Estimates for ideal, clean interfaces

Compound	Functional	Remark	Work of separation W_sep [J/m²]
ZrRh3(111)/ZnPtF6(01-12)	surrogate r2SCAN+rVV10	this method failed a lab check: work of separation	1.6
SrMg2As2(0001)/SrGeTeO6(11-22)	surrogate r2SCAN+rVV10	-	1.6
Ag(001) on top of rock salt-type KBr(110)	surrogate r2SCAN+rVV10	this method failed a lab check: a work of adhesion's change between two substrates	0.4
Immm Sr2PdO3(001) on P63/mmc SrIn2P2(0001)	surrogate r2SCAN+rVV10	-	0.9
P-3m1 PdTe2(0001) on R-3m Pt3Te4(0001)	surrogate r2SCAN+rVV10	-	0.7
Pm-3m KMgH3(110) on Pca21 CoAsS(120)	surrogate r2SCAN+rVV10	-	1.1
CdTe(110)/Ba2ZnAs2(010)	surrogate r2SCAN+rVV10	-	0.5
LaZn5(10-10)/LiF(100)	surrogate r2SCAN+rVV10	this method failed a lab check: work of separation	0.6
WSi2(001)/PbClF(001)	surrogate r2SCAN+rVV10	this method failed a lab check: work of separation	0.4
Sc(0001) on top of C49-type ZrSi2(001)	surrogate r2SCAN+rVV10	this method has passed no lab check, and failed one on pairs that react	3.1
Im-3m K(100) on P213 RuSi(100)	surrogate r2SCAN+rVV10	this method failed a lab check: work of separation	1.2
Nb3Sn(111)/SrZn2As2(0001)	surrogate r2SCAN+rVV10	this method failed a lab check: work of separation	2.6
Fm-3m Cu(100) on Pnnm NiSb2(010)	surrogate r2SCAN+rVV10	-	1.9
Ta(110) on top of spinel-type MgGa2O4(001)	surrogate r2SCAN+rVV10	this method failed a lab check: a work of adhesion's change between two substrates	1.8
Pb(100)/NbAs(001)	surrogate r2SCAN+rVV10	-	2.6
P63/mmc Nb2GaC(0001) on 4H SiC(0001)B	surrogate r2SCAN+rVV10	this method failed a lab check: work of separation	5.8
LaSe(100)/tetragonal PbTiO3(210)	surrogate r2SCAN+rVV10	this method failed a lab check: work of separation	1.9
AgCl(100)/KF(100)	surrogate r2SCAN+rVV10	-	0.4
TiW(100) [bcc (100)]/TbHg(100)	surrogate r2SCAN+rVV10	-	3
La(001) on BaWO4(001) (scheelite structure)	surrogate r2SCAN+rVV10	this method failed a lab check: a work of adhesion's change between two substrates	0.9
Co2AlSi2(11-20)/SrF2(110)	surrogate r2SCAN+rVV10	this method failed a lab check: work of separation	0.6
NbGe2(10-10)/AgScO2(01-12)	surrogate r2SCAN+rVV10	this method failed a lab check: work of separation	1.8
BaPd(010)/Na(110)	surrogate r2SCAN+rVV10	-	0.4
P4/mmm TaRu(101) on P63/mmc Er(10-10)	surrogate r2SCAN+rVV10	-	3.4
Nb2GaC(0001)/YH2(111)	surrogate r2SCAN+rVV10	-	2.5
MgSe(100)/NaH(100)	surrogate r2SCAN+rVV10	-	0.4
F-43m GaAs(100) on P4/nmm PrSF(001)	surrogate r2SCAN+rVV10	-	0.9
Pt(110)/AuZn(100)	surrogate r2SCAN+rVV10	-	4.4
MoN(10-10)/AgLaOS(001)	surrogate r2SCAN+rVV10	this method failed a lab check: work of separation	1.4
V(100)/PdHg(101)	surrogate r2SCAN+rVV10	-	3.2
P213 PdGa(110) on C2/m Ni3Sn4(20-1)	surrogate r2SCAN+rVV10	-	2.5
LiPb(10-11)/Y2C(10-14)	surrogate r2SCAN+rVV10	-	2